# ML estimates for possibly hypothetical materials

ML-DFT-HSE06 run on BaSc2Te4 (Pnma), F on Te's site (remark: further charges may be stable) finished: acceptor ionization energy (0/1-) = 1.3 eV
ML-DFT-HSE06 run on Ga2SeS2 (P-3m1, no. 164), Ga vacancy defect (Vac_Ga) (remark: further charges may be stable) finished: acceptor ionization energy (0/1-) = 0.7 eV
ML-r²SCAN with HSE06 band edges run on Ni2Tl2O7 (Fd-3m, no. 227), Tl vacancy defect (Vac_Tl) (remark: further charges may be stable) finished: acceptor ionization energy (0/1-) = 1.1 eV
ML-DFT-HSE06 run on SbO(AsO4) (P212121, no. 19), As-site Bi (Bi_As) (remark: further charges may be stable) finished: acceptor ionization energy (0/1-) = 3.2 eV
ML-DFT-HSE06 run on V2O3(SeO3)2 (P21/c, no. 14), vanadium-site Si (Si_V) (remark: further charges may be stable) finished: acceptor ionization energy (0/1-) = 1.7 eV
ML-r²SCAN with HSE06 band edges run on strontium oxide (Fm-3m, no. 225), O-site Cl (Cl_O) (remark: further charges may be stable) finished: acceptor ionization energy (0/1-) = 5.1 eV
ML-r²SCAN with HSE06 band edges run on ordered AgGa0.5Al0.5S2 (I-4, no. 82), Ga-site Cr (Cr_Ga) (remark: further charges may be stable) finished: acceptor ionization energy (0/1-) = 1.9 eV
ML-DD-RSH-CAM run on Sr9Te2WO18 (Im-3), interstitial H (remark: further charges may be stable) finished: acceptor ionization energy (0/1-) = 5.2 eV